# Values estimated by a neural network for materials that may not exist (not calculations)

We ran ML-r2SCAN+U shifted to the HSE06 gap on CaCo2(PO4)2 (P-3) and found that its ordinary-ray index of refraction at a wavelength of 589 nm is 1.6.

When a V<sub>Ge</sub> center in monoclinic MgGeAsP (Cc, monoclinic) (at the chemical potential limit most favorable to the defect) is calculated with ML-r2SCAN with HSE06 band edges (remark: further charges may be stable), the energy of formation for net charge +2 with the electron chemical potential at the VBM is 1.5 eV.

We ran ML-r2SCAN+U and HSE06 on tetragonal Zn<sub>3</sub>NiAl<sub>8</sub>O<sub>16</sub> (P-4m2, tetragonal) and found that its highest longitudinal piezoelectric charge constant d is 0 pC/N.

We ran ML-r²SCAN on tetragonal Zr<sub>3</sub>Cr<sub>2</sub>Ni (P4/mmm, tetragonal) and found that its real dielectric function ε<sub>1</sub>(633 nm) is 1.

We ran ML-r2SCAN+rVV10 on W(110) on a SrSnO<sub>3</sub>(001) substrate (remark: this method failed a lab check) and found that its work of adhesion (capped at twice the metal surface energy) is 3.1 J/m^2.

When orthorhombic Mg<sub>4</sub>PdBi (Immm, orthorhombic) is calculated with ML-r²SCAN, the interband part of Im ε(ω) at a photon energy of 1.5 eV is 28.

We ran ML-r²SCAN on tetragonal Y<sub>2</sub>MnPtC (P4/mmm, tetragonal) and found that its electronic density of states at the Fermi level N(E<sub>F</sub>) is 0.42 per eV per atom.

When orthorhombic LaYPdCu (Amm2, orthorhombic) is calculated with ML-r²SCAN, the reflectance at 450 nm is 44 %.

We ran ML-r2SCAN shifted to the HSE06 gap on Cr3In6Se3O10 (P1) and found that its birefringence at a wavelength of 589 nm is 0.4.

When SbAsOSeS (P21/c) is calculated with ML-r2SCAN shifted to the HSE06 gap, the long-wavelength Δn is 0.3.

When monoclinic Fr<sub>12</sub>YTl<sub>3</sub>F<sub>28</sub> (Cm, monoclinic) is calculated with ML-r2SCAN shifted to the HSE06 gap, the long-wavelength Δn is 0.03.

We ran ML-r2SCAN+rVV10 on monoclinic Ba<sub>2</sub>CaYZn<sub>4</sub> (P2/m, monoclinic) and found that its transverse sound velocity is 2.0 km s⁻¹.